Surrogate-model predictions

## corundum (Al2O3), C in place of one Al atom paired with interstitial K
ML-estimated HSE06 results
pair binding energy (C_Al(-3) + K_i(+1) → C_Al–K_i(-2)): 2.5 eV

## monoclinic ZrO2, In on Zr's site next to Sr on Zr's site
ML-estimated HSE06 results
Fermi-level-dependent binding energy at the conduction band's bottom: -0.23 eV

## zinc-blende InP (space group F-43m), nearest-neighbor pair of Se on the P site and an I_P substitution
ML-HSE06 results
complex binding energy with E_F at mid-gap: -0.57 eV

## rock-salt MgO, Hf at a site normally held by Mg paired with an interstitial C atom at nearest-neighbour distance
estimated HSE06 results
binding energy (Fermi level at the valence band's top): -4.25 eV